Crystal	Symmetry	System	Functional	Result
BiFe	#194	-	ML-r2SCAN	K 65 GPa
InLi14Ni	#123	-	ML-r2SCAN	DOS at the Fermi level 0.39 per eV per atom
AlF6Rh	#2	temperature: 300 K	ML-r2SCAN	upper cut-off frequency enclosing 90% of the integrated spectral thermal conductivity κ(ω) 214 cm⁻¹
CdO4Rh2	#227	-	ML-r2SCAN	vibrational free energy at 50 K 69 meV/atom
Cr8Pa4S9Se3	#31	-	ML-HSE06	birefringence Δn 0.50
Ba6BiPSb2	#14	-	ML-r2SCAN+rVV10 shifted to the HSE06 gap	RI (long-wavelength limit) 2.9
LiN7P4	#31	-	ML-r2SCAN	atomic volume 11 Å³/atom
C30H36S4	C2/m	-	ML-r2SCAN+SOC	valence-band spin-splitting coefficient α 0.000 eV Å
Ga15RhSn3Zn14	#216	-	ML-r2SCAN	bulk modulus divided by modulus of rigidity 2.8
Au4Cu	#166	-	ML-r2SCAN	C13 128 GPa
Rb3Mg2Ni2Pb2O11	C2	-	ML-r2SCAN	zero-point energy 58 meV/atom
CeLiO4Y	#74	-	ML-r2SCAN+rVV10	predicted minimum direct band gap 2.6 eV
Cs2PtI4	P4/mmm	at 300 K	ML-r2SCAN+rVV10	upper cut-off frequency enclosing 50% of the integrated spectral thermal conductivity κ(ω) 19 cm⁻¹
Pt2Sn2Sr	#12	-	ML-r2SCAN	R(650 nm) 57 %
CaF6Zn2	#162	-	ML-r2SCAN	C13 64 GPa
AlCo5Ge2Zr2	#127	-	ML-r2SCAN	C66 100 GPa